Surrogate-model predictions for possibly hypothetical materials

1. amorphous Zn$_{15}$Ge$_{21}$Te$_{19}$S$_{45}$ (at.%): ML-r²SCAN+rVV10 (remark: a learned potential made the glass) formation energy -0.31 eV/atom
2. Cu$_{2}$TlLiO$_{3}$ in I-4m2: ML-HSE06 formation energy -0.86 eV/atom
3. USc$_{2}$K$_{3}$S$_{6}$ in C2/m: ML-r2SCAN electronic permittivity by r2SCAN 6.81
4. YGa–Ga$_{2}$AsP(001) interface: ML-r²SCAN with HSE06 band edges (remark: this method failed a lab check) electron barrier 0.80 eV
5. bilayer CrAgP2Se6: ML-r²SCAN+rVV10 (remark: this method failed a lab check) work of separation 0.262 J/m²
6. amorphous (TiO$_{2}$)$_{0.659}$(WO$_{3}$)$_{0.185}$(Nb$_{2}$O$_{5}$)$_{0.081}$(B$_{2}$O$_{3}$)$_{0.075}$: ML-r2SCAN (remark: a learned potential made the glass) static dielectric constant 20.3
7. Fe(110) coating on rhombohedral oxyfluoride-structured YOF(0001): ML-r²SCAN+rVV10 with HSE06 band edges electron barrier 2.73 eV
8. Fm-3m NbN(100) on I-42d CuGaSe2(103): ML-r²SCAN+rVV10 (remark: this method failed a lab check) work of separation 1.17 J/m²
9. Na$_{2}$Mo$_{2}$H$_{12}$C$_{17}$O$_{12}$ in P1: ML-G0W0 with spin-orbit coupling predicted band gap 4.22 eV
10. C$_{17}$H$_{13}$CuN$_{3}$O$_{6}$(100) surface in C2, from the bulk band edges: ML-HSE06 ionization potential 6.45 eV
11. C$_{5}$H$_{5}$Sb$_{3}$Ba$_{3}$(10-1) surface in C2/c: ML-r²SCAN+rVV10 ionization potential 3.63 eV
12. VBa$_{3}$As$_{3}$P$_{2}$O$_{18}$(010) surface in P2$_{1}$/c, from the bulk band edges: ML-r2SCAN ionization potential 6.39 eV